Estimated by a model fitted to DFT

compound & theory & remark & work of separation [J/m²] \\
\hline
RuAl(110) on TiSi(110) (FeB structure) & ML-r²SCAN+rVV10 & this method has passed no lab check, and failed one on pairs that react & 3.57 \\
Bi(0001) on Sr$_2$NBr(0001) & ML-r²SCAN+rVV10 & this method failed a lab check: work of separation & 0.24 \\
Pm-3m HfIr3(110) on Fm-3m Rb2Se(110) & ML-r²SCAN+rVV10 & this method failed a lab check: work of separation & 1.4 \\
TiGa$_3$(112) on LuN(100) & ML-r²SCAN+rVV10 & this method failed a lab check: work of separation & 1.34 \\
PdTe$_2$(0001) on Ag(110) & ML-r²SCAN+rVV10 & - & 1.36 \\
Fm-3m Al(100) on Fm-3m CsF(100) & ML-r²SCAN+rVV10 & this method failed a lab check: work of separation & 0.25 \\
WB(001) on SiO$_2$(100) (I$\bar{4}$2d) & ML-r²SCAN+rVV10 & this method failed a lab check: work of separation & 1.93 \\
VB(001) on SrCaSi(001) & ML-r²SCAN+rVV10 & this method failed a lab check: work of separation & 1.97 \\
Mo$_3$Si(110) on YAg(110) & ML-r²SCAN+rVV10 & - & 3.19 \\
SrAg$_5$(10$\bar{1}$0) on SnSe(111) (Cmcm) & ML-r²SCAN+rVV10 & this method failed a lab check: work of separation & 1.26 \\
Rh(110) on RbTbS$_2$(10$\bar{1}$4) & ML-r²SCAN+rVV10 & this method failed a lab check: work of separation & 1.81 \\
V$_3$Ge(111) on LaYO$_3$(110) & ML-r²SCAN+rVV10 & this method failed a lab check: work of separation & 2.07 \\
Immm Nb3B4(001) on Cmcm Nb2B3(010) & ML-r²SCAN+rVV10 & - & 6.76 \\
I4/mcm Ta2Ni(110) on Im-3m V(100) & ML-r²SCAN+rVV10 & - & 4.99 \\
P42/n Nb3Si(100) on Cmcm Hf3AlN(021) & ML-r²SCAN+rVV10 & - & 3.98 \\
CuAl$_2$(110) on HfN(100) & ML-r²SCAN+rVV10 & - & 2.01 \\
R-3 Mo3Te4(01-12) on Pm-3m BaSnO3(110) & ML-r²SCAN+rVV10 & this method failed a lab check: work of separation & 0.76 \\
ScAl$_3$(110) on BAs(110) & ML-r²SCAN+rVV10 & this method failed a lab check: work of separation & 1.99 \\
LuMg(100) on BaAg$_5$(10$\bar{1}$0) & ML-r²SCAN+rVV10 & - & 2.63 \\
fcc Rh(100) deposited on rhombohedral RbLaS2(0001) & ML-r²SCAN+rVV10 & this method failed a lab check: work of separation & 0.38 \\
Pm-3m ThRh3(100) on I-42d CuInSe2(101) & ML-r²SCAN+rVV10 & this method failed a lab check: work of separation & 2.89 \\
IrGe(001) on SrAl$_4$O$_7$(100) & ML-r²SCAN+rVV10 & this method failed a lab check: work of separation & 0.85 \\
Ti$_3$SiC$_2$(0001) on TaB$_2$(10$\bar{1}$2) & ML-r²SCAN+rVV10 & - & 4.29 \\
Ag(001) on BeAl2O4(101) (olivine structure) & ML-r²SCAN+rVV10 & this method failed a lab check: a work of adhesion's change between two substrates & 0.85 \\
V(110) on Ru$_4$Si$_3$(010) & ML-r²SCAN+rVV10 & - & 5.7 \\
Fd-3m LaRu2(100) on Fm-3m Co2FeAl(100) & ML-r²SCAN+rVV10 & - & 4.04 \\
Pd(001)/N-ended tungsten carbide-type TaN(10$\bar{1}$2) interface & ML-r²SCAN+rVV10 & this method has passed no lab check, and failed one on pairs that react & 2.45 \\
Cr$_3$Si(111) on BaHBr(001) & ML-r²SCAN+rVV10 & this method failed a lab check: work of separation & 0.71 \\
F-43m BeSe(110) on Pbcn Rh2O3(001) & ML-r²SCAN+rVV10 & - & 2 \\
Co(0001)/graphite-type C(0001) interface & ML-r²SCAN+rVV10 & this method failed its lab check & 0.3 \\
Pr$_2$O$_2$S(0001) on BiPO$_4$(0001) & ML-r²SCAN+rVV10 & - & 1.08 \\
Im-3m Nb(100) on Pm-3n V3Si(100) & ML-r²SCAN+rVV10 & - & 4.68 \\